Estimates for ideal, clean interfaces

compound	method	remark	result
PdHg(110) [P4/mmm]/molybdenum ditelluride (0001) [P6₃/mmc]	ML-predicted r2SCAN+rVV10	this method failed a lab check: work of separation	work per unit area to separate the interface into two free surfaces 0.7 J/m^2
titanium disilicide (001) [Cmcm]/terbium nitride (100) [Fm-3m]	ML-predicted r2SCAN+rVV10	this method failed a lab check: work of separation	work per unit area to separate the interface into two free surfaces 1.83 J/m^2
hafnium disulfide (0001) [P-3m1]/Rb₂PtS₂(011) [Immm]	ML-predicted r2SCAN+rVV10	-	work per unit area to separate the interface into two free surfaces 0.45 J/m^2
NbAu₂(11-20) [P6/mmm]/lanthanum(100) [Fm-3m]	ML-predicted r2SCAN+rVV10	-	work per unit area to separate the interface into two free surfaces 3.05 J/m^2
zinc metavanadate (001) [C2/m]/cadmium chloride (0001) [R-3m]	ML-predicted r2SCAN+rVV10	-	work per unit area to separate the interface into two free surfaces 0.22 J/m^2
diiron boride (101) [I4/mcm]/strontium zinc oxide (101) [Pnma]	ML-predicted r2SCAN+rVV10	this method failed a lab check: work of separation	work per unit area to separate the interface into two free surfaces 1.29 J/m^2
silver(111) [Fm-3m]/cobalt digermanide (201) [Cmce]	ML-predicted r2SCAN+rVV10	-	work per unit area to separate the interface into two free surfaces 1.86 J/m^2
dihafnium sulfide (0001) [P6₃/mmc]/cuprous oxide (110) [Pn-3m]	ML-predicted r2SCAN+rVV10	this method failed a lab check: work of separation	work per unit area to separate the interface into two free surfaces 3.93 J/m^2
tungsten(110) [Pm-3n]/beryllium telluride (110) [F-43m]	ML-predicted r2SCAN+rVV10	this method failed a lab check: work of separation	work per unit area to separate the interface into two free surfaces 2.15 J/m^2
indium phosphide (110) [F-43m]/lanthanum phosphide (100) [Fm-3m]	ML-predicted r2SCAN+rVV10	-	work per unit area to separate the interface into two free surfaces 0.8 J/m^2
Ba₂ZnN₂(001) [I4/mmm]/Sr₂In₂O₅(100) [Ima2]	ML-predicted r2SCAN+rVV10	-	work per unit area to separate the interface into two free surfaces 2.12 J/m^2
LaMg(100) [Pm-3m]/tungsten carbide (10-10) [P-6m2]	ML-predicted r2SCAN+rVV10	-	work per unit area to separate the interface into two free surfaces 3.92 J/m^2
Ti₅Al₂C₃(0001) [R-3m]/germanium dioxide (101) [P4₂/mnm]	ML-predicted r2SCAN+rVV10	this method failed a lab check: work of separation	work per unit area to separate the interface into two free surfaces 5.59 J/m^2
tungsten(100) [Im-3m]/Zr₂Ni(101) [I4/mcm]	ML-predicted r2SCAN+rVV10	-	work per unit area to separate the interface into two free surfaces 5.17 J/m^2
NdZn(111) [Pm-3m]/lead selenide (111) [Fm-3m]	ML-predicted r2SCAN+rVV10	this method failed a lab check: work of separation	work per unit area to separate the interface into two free surfaces 2.02 J/m^2
gallium(010)/sodium oxide (110) interface	ML-predicted r2SCAN+rVV10	this method failed a lab check: a work of adhesion's change between two substrates	reversible work per unit area to separate the interface into two free surfaces 1.21 J/m^2
barium peroxide (001) [I4/mmm]/boron suboxide (01-12) [R-3m]	ML-predicted r2SCAN+rVV10	-	work per unit area to separate the interface into two free surfaces 3.17 J/m^2
argon(100) [Fm-3m]/GeAsSe(001) [Pnna]	ML-predicted r2SCAN+rVV10	-	work per unit area to separate the interface into two free surfaces 0.14 J/m^2
zirconium monotelluride (10-10) [P-6m2]/copper cadmium tin sulfide (001) [I-42m]	ML-predicted r2SCAN+rVV10	this method failed a lab check: work of separation	work per unit area to separate the interface into two free surfaces 0.53 J/m^2
P21 Te2O5(001) on C2/c ZnSiO3(100)	ML-predicted r2SCAN+rVV10	-	work per unit area to separate the interface into two free surfaces 1.08 J/m^2
neodymium monotelluride (100) [Fm-3m]/Pd₃Te₂(010) [Cmcm]	ML-predicted r2SCAN+rVV10	-	work per unit area to separate the interface into two free surfaces 1.57 J/m^2
Zr₂Se(100) [Pnnm]/LaNi₂(110) [Fd-3m]	ML-predicted r2SCAN+rVV10	-	work per unit area to separate the interface into two free surfaces 2.16 J/m^2
Fm-3m PtIn2(110) on P-3m1 Hf2N2S(0001)	ML-predicted r2SCAN+rVV10	this method failed a lab check: work of separation	work per unit area to separate the interface into two free surfaces 0.95 J/m^2
hafnium tritelluride (001) [P2₁/m]/hafnium carbide (100) [Fm-3m]	ML-predicted r2SCAN+rVV10	-	work per unit area to separate the interface into two free surfaces 0.71 J/m^2